Surrogate-model predictions

GaN, C-Te pair (C_N–Te_N) / ML-predicted HSE06 / E_b for C_N (q = 0) + Te_N (q = +2) ⇌ (C_N–Te_N) (q = +2) (positive = bound): 1.3 eV
monoclinic O₂Zr (space group P2₁/c, No. 14), Ba-Cl pair (Ba_Zr–Cl_O) / estimated HSE06 / E_b for n-type limit, E_F = E_c (positive = bound): 0.78 eV
polar orthorhombic HfO₂ (space group Pca2₁, No. 29), Li-Ta pair (Li_Hf–Ta_Hf) / ML-estimated HSE06 / E_b for Li_Hf (q = -3) + Ta_Hf (q = -4) ⇌ (Li_Hf–Ta_Hf) (q = -7) (positive = bound): -1.43 eV
N₂OSi₂ (space group Cmc2₁, No. 36), Be-O pair (Beᵢ–Oᵢ) / estimated HSE06 / E_b for n-type limit, E_F = E_c (positive = bound): 0.52 eV
4H-CSi, O-Pd pair (O_C–Pd_C) / ML-HSE06 / E_b for O_C (q = 0) + Pd_C (q = -1) ⇌ (O_C–Pd_C) (q = -1) (positive = bound): 1.7 eV
wurtzite BeO, interstitial B diffusion, charge state +1 / ML-estimated r²SCAN / migration barrier: 1.17 eV
tetragonal O₃SrTi (space group I4/mcm, No. 140), Sc-W pair (Sc_Ti–W_Sr) / ML-predicted HSE06 / E_b for neutral defects (positive = bound): 3.12 eV
alpha-OSn, Cd-Ga pair (Cd_Sn–Ga_Sn) / ML-predicted HSE06 (remark: shallow levels aren't counted) / transition level (−/+) above E_v: 0.14 eV
GaSb, Ag-As pair (Ag_Ga–As_Ga) / ML-estimated HSE06 (remark: shallow levels aren't counted) / acceptor level (−/0) above E_v: 0.67 eV
InP, Ga-Ni pair (Ga_P–Niᵢ) / ML-predicted HSE06 (remark: shallow levels aren't counted) / double donor level (+/2+) above E_v: 0.23 eV
ordered Hf₀.₅Zr₀.₅O₂ (space group Pc, No. 7), Ge-W pair (Ge_Hf–W_Hf), ordered alloy / ML-estimated HSE06 / E_b for neutral defects (positive = bound): 0.1 eV
CaF2 (space group Fm-3m), Sc on Ca's site next to Ti on Ca's site / ML-HSE06 / E_b for Sc_Ca (q = +1) + Ti_Ca (q = 0) ⇌ (Sc_Ca–Ti_Ca) (q = +1) (positive = bound): 0.29 eV
rhombohedral LiO₃Ta, interstitial W diffusion, charge state +1 / ML-predicted r²SCAN / migration barrier: 1.82 eV
β-Ga₂O₃, interstitial Cr diffusion, charge state +4 / ML-r²SCAN / migration barrier: 1.17 eV
c-In₂O₃, C-W pair (C_In–W_In) / ML-predicted HSE06 / E_b for Fermi level at the host's own trapped hole's level (positive = bound): -0.11 eV
cubic O₃Y₂ (space group Ia-3, No. 206), Si-Be pair (Si_Y–Beᵢ) / ML-predicted HSE06 (remark: shallow levels aren't counted) / transition level (−/+) below E_c: 0.94 eV
fluorite-type NiSi₂, Sc–vacancy pair moving on the Si sublattice / ML-estimated r²SCAN / migration barrier: 1.95 eV
alpha-quartz GeO₂ (space group P3₁21, No. 152), Te-Te pair (Te_O–Te_O) / estimated HSE06 / E_b for Te_O (q = +2) + Te_O (q = +2) ⇌ (Te_O–Te_O) (q = +4) (positive = bound): 0.1 eV
Ge, N-Cl pair (N_Ge–Clᵢ) / ML-HSE06 / E_b for N_Ge (q = -1) + Clᵢ (q = +1) ⇌ (N_Ge–Clᵢ) (q = 0) (positive = bound): 1.91 eV
α-Al2O3 (space group R-3c), Na on Al's site next to interstitial H / ML-estimated HSE06 (remark: shallow levels aren't counted) / acceptor level (−/0) above E_v: 1.19 eV
α-quartz O₂Si (space group P3₂21, No. 154), Mg-Te pair (Mg_Si–Te_O) / surrogate HSE06 / E_b for neutral defects (positive = bound): 5.01 eV
rhombohedral AlLaO₃ (space group R-3c, No. 167), C-N pair (C_La–N_O) / surrogate HSE06 / E_b for C_La (q = +1) + N_O (q = +4) ⇌ (C_La–N_O) (q = +5) (positive = bound): 1.86 eV
Al (space group Fm-3m), K migration by the vacancy mechanism, fcc, on Al's site, paired with a vacancy of Al / surrogate r²SCAN / migration barrier: 1.65 eV
ordered zinc-blende In₀.₅Ga₀.₅As, interstitial Co diffusion, charge state +3 / estimated r²SCAN / migration barrier: 0.76 eV